# Predictions of a model fitted to DFT (not calculations)

[ML-r²SCAN+rVV10] Ag1 Ba1 Sc1 Se1 Te2 (space group No. 63), T/K = 300: median lifetime (heat carriers) = 13.3 ps
[ML-r2SCAN] Er1 K1 O8 S2 (space group No. 2), T/K = 300: median lifetime (heat carriers) = 4.05 ps
[ML-r2SCAN] Ba1 La2 Te5 Zn1 (space group No. 140), T/K = 300: median lifetime (heat carriers) = 5.6 ps
[ML-r2SCAN] Ba1 Hg1 Pr2 S5 (space group No. 96), T/K = 300: median lifetime (heat carriers) = 9.6 ps
[ML-r²SCAN+rVV10] Ba1 Se3 (space group No. 7), T/K = 300: median lifetime (heat carriers) = 4.3 ps
[ML-r2SCAN] BaSi4Sn8Ge7 (space group R-3), at 300 K: median lifetime (heat carriers) = 33.8 ps
[ML-r2SCAN] Mg2Cr2O5 (space group P21/c), at 300 K: median lifetime (heat carriers) = 12.7 ps
[ML-r²SCAN+U+rVV10] Zr2VO5 (space group Cc), at 300 K: median lifetime (heat carriers) = 11.5 ps
[ML-r²SCAN+U] Co2 O4 Sr1 (space group No. 11), T/K = 300: median lifetime (heat carriers) = 13.7 ps
[ML-r²SCAN+rVV10] Br1 N1 Ti1 (space group No. 59), T/K = 300: median lifetime (heat carriers) = 9.6 ps
[ML-r2SCAN] F12 O1 Rb2 Zr3 (space group No. 166), T/K = 300: median lifetime (heat carriers) = 3.85 ps
[ML-r²SCAN+U] C1 Co1 O3 (space group No. 167), T/K = 300: median lifetime (heat carriers) = 5.3 ps
[ML-r2SCAN] Au2 Cu2 Ni3 O8 (space group No. 62), T/K = 300: median lifetime (heat carriers) = 33.7 ps
[ML-r2SCAN] La1 Mo1 N3 (space group No. 15), T/K = 300: median lifetime (heat carriers) = 10.0 ps
[ML-r2SCAN] CdZnSi2As4 (space group I-4), at 300 K: median lifetime (heat carriers) = 83 ps
[ML-r2SCAN] Bi1 Cu1 S4 Zr1 (space group No. 74), T/K = 300: median lifetime (heat carriers) = 23.9 ps
[ML-r²SCAN+rVV10] Ge1 In1 Te1 (space group No. 156), T/K = 300: median lifetime (heat carriers) = 37.7 ps
[ML-r2SCAN] Ag2 S2 Sb1 Tb1 (space group No. 19), T/K = 300: median lifetime (heat carriers) = 6.5 ps
[ML-r²SCAN+rVV10] Au3 Bi2 Cs3 (space group No. 166), T/K = 300: median lifetime (heat carriers) = 5.4 ps
[ML-r2SCAN] Cd3 In2 Te6 (space group No. 198), T/K = 300: median lifetime (heat carriers) = 51 ps
[ML-r²SCAN+U] Fe2 Mn1 O8 Pa1 (space group No. 1), T/K = 300: median lifetime (heat carriers) = 8.5 ps
[ML-r2SCAN] Hg4 Mg5 P10 Zn6 (space group No. 2), T/K = 300: median lifetime (heat carriers) = 5.1 ps
[ML-r2SCAN] As3 Ba10 Ca1 O34 Sc3 (space group No. 149), T/K = 300: median lifetime (heat carriers) = 6.5 ps
[ML-r²SCAN+rVV10] Bi4 Dy1 Nd3 Pt3 Te1 (space group No. 216), T/K = 300: median lifetime (heat carriers) = 18.5 ps
[ML-r²SCAN+rVV10] Ga1 In1 Mg1 S4 (space group No. 82), T/K = 300: median lifetime (heat carriers) = 38.2 ps
[ML-r2SCAN] Ba1 O13 Ti6 (space group No. 2), T/K = 300: median lifetime (heat carriers) = 5.4 ps
[ML-r²SCAN+rVV10] Al2 Ge2 Hg1 Na2 S1 Te8 (space group No. 43), T/K = 300: median lifetime (heat carriers) = 5.6 ps
[ML-r²SCAN+rVV10] K2Al2ZnCr6Te4S6 (space group P-1), at 300 K: median lifetime (heat carriers) = 5.2 ps
[ML-r2SCAN] K2 Pd1 S2 (space group No. 36), T/K = 300: median lifetime (heat carriers) = 5.5 ps
[ML-r2SCAN] C1 N3 Ta1 (space group No. 11), T/K = 300: median lifetime (heat carriers) = 12.4 ps
[ML-r2SCAN] KPtP (space group Pnma), at 300 K: median lifetime (heat carriers) = 6.7 ps
[ML-r2SCAN] Bi8 S3 Se8 Te1 (space group No. 2), T/K = 300: median lifetime (heat carriers) = 15.1 ps